Rough figures, taken from calculations and perturbed at random.

We consider diffusion of the Ca_Al-Vac_Al complex in AlN (aluminium nitride) (-4 charge state) (remark: The guest and the vacancy have formal charges of one sign, so they may repel, and be kept together only by the definition), for which the approximate hybrid DFT (HSE06) migration energy in the (0 0 1) plane is 2.8 eV.
Approximate DFT (r2SCAN) predicts the three-dimensional migration energy for interstitial Ca diffusion in AlAs (aluminium arsenide) (+2 charge state) to be 1.32 eV.
We report the approximate hybrid DFT (HSE06) E_m along [0 1 0] for interstitial Fe diffusion in θ-aluminium oxide (+1 charge state, unpaired electrons: 3) as about 0.0 eV.
The approximate DFT (r2SCAN) number for the three-dimensional migration energy of Sb migration by the interstitial mechanism in CdTe (F-43m, zinc-blende, charge +1) (remark: The search reached its limit of time before it had tried every likely hop, so a lower path is likelier than usual) is 0.52 eV.
The three-dimensional migration energy obtained with approximate hybrid DFT (HSE06) for interstitial In diffusion in fluorite-type calcium difluoride (+1 charge state) (remark: r2SCAN's barrier changed by -0.34 eV from the smaller supercell to the larger, so it may not be converged in the cell's size) is 1.90 eV.
For reference, the approximate hybrid DFT (HSE06) three-dimensional migration energy for interstitial Ge diffusion in GaAs (gallium monoarsenide) (neutral) is 0.74 eV.
Density functional theory with approximate hybrid DFT (HSE06) puts the migration energy in the (0 0 1) plane for interstitial Ru diffusion in hexagonal boron nitride (+2 charge state) at about 2.8 eV.
Note on Ni migration by the interstitial mechanism in CaF2 (Fm-3m, fluorite-type, charge +2, unpaired electrons: 2): three-dimensional migration energy with approximate DFT (r2SCAN) is 1.74 eV.
